Surrogate-model predictions

With ML-predicted r2SCAN+rVV10, we obtain for P63/mmc Re(10-10) on I-42d CuGaS2(101) (remark: this method failed a lab check: work of separation) a separation work of 2.13 J m⁻².
With ML-predicted r2SCAN+rVV10, we obtain for the Ta-terminated Ta₂B (001)/Rh (001) interface (remark: this method has passed no lab check, and failed one on pairs that react) an ideal work of separation (W_sep) of 6.15 J m⁻².
Calculations on I4/m Nb4N5(100) on P6/mmm CoSn(10-10) with ML-predicted r2SCAN+rVV10 yield a separation work of 2.04 J m⁻².
Calculations on the NbPd₃ (101) (I4/mmm)/DyCl₃ (010) (Cmcm) interface with ML-predicted r2SCAN+rVV10 (remark: this method failed a lab check: work of separation) yield a separation work of 1.18 J m⁻².
With ML-predicted r2SCAN+rVV10, we obtain for the K₂SO₄ (100) (Pnma)/BiNbO₄ (010) (Pnna) interface a separation work of 0.61 J m⁻².
With ML-predicted r2SCAN+rVV10, we obtain for the TiAl (001) (P4/mmm)/CaF₂ (110) (Fm3̄m) interface (remark: this method failed a lab check: work of separation) a separation work of 0.84 J m⁻².
With ML-predicted r2SCAN+rVV10, we obtain for the corundum-structured Ga₂O₃ (112̄0)/Pt₃Sn (111) interface (remark: this method failed a lab check: a work of adhesion's change between two substrates) an ideal work of separation (W_sep) of 1.32 J m⁻².
Calculations on the CoSn₂ (100) (I4/mcm)/ZnO (0001)A (P6₃mc) interface with ML-predicted r2SCAN+rVV10 (remark: this method failed a lab check: work of separation) yield a separation work of 1.76 J m⁻².